Estimates for ideal, clean interfaces

We ran ML-predicted r2SCAN+rVV10 on CsCl-type HoHg(111) on top of monoclinic SrBi2O4(100) (remark: this method failed a lab check: work of separation) and found that its interfacial work of separation is 1.6 J m-2.
When a Cd(0001) coating on CaWO4(112) (scheelite structure) is calculated with ML-predicted r2SCAN+rVV10 (remark: this method failed a lab check: a work of adhesion's change between two substrates), the interfacial work of separation is 0.4 J m-2.
We ran ML-predicted r2SCAN+rVV10 on fluorite CaF2(111) on top of tetragonal Ca4As2O(001) and found that its interfacial work of separation is 0.5 J m-2.
When cubic AcH2(110) on top of hexagonal Sr(0001) is calculated with ML-predicted r2SCAN+rVV10, the interfacial work of separation is 0.9 J m-2.
When orthorhombic Pt2Ge3(100) on top of rhombohedral CrI3(0001) is calculated with ML-predicted r2SCAN+rVV10 (remark: this method failed a lab check: work of separation), the interfacial work of separation is 0.7 J m-2.
We ran ML-predicted r2SCAN+rVV10 on hexagonal MoSe2(0001) on top of rhombohedral AlF3(10-11) and found that its interfacial work of separation is 0.2 J m-2.
We ran ML-predicted r2SCAN+rVV10 on cubic MgAu(100) on top of TaN(11-20) (P-6m2) and found that its interfacial work of separation is 2.5 J m-2.
When cubic ZrRu(100) on top of ε-Cu15Si4(110) is calculated with ML-predicted r2SCAN+rVV10, the interfacial work of separation is 3.9 J m-2.
When tetragonal CoPt(001) on top of monoclinic TaTe2(20-1) is calculated with ML-predicted r2SCAN+rVV10, the interfacial work of separation is 1.6 J m-2.
We ran ML-predicted r2SCAN+rVV10 on tetragonal Mo5Si3(110) on top of orthorhombic K2S3(110) (remark: this method failed a lab check: work of separation) and found that its interfacial work of separation is 1.6 J m-2.
We ran ML-predicted r2SCAN+rVV10 on Pnma PdGe(111) on Immm Ti3B4(001) and found that its interfacial work of separation is 3.3 J m-2.
When tetragonal PdHg(111) on top of tetragonal AgInSe2(110) is calculated with ML-predicted r2SCAN+rVV10 (remark: this method failed a lab check: work of separation), the interfacial work of separation is 1.1 J m-2.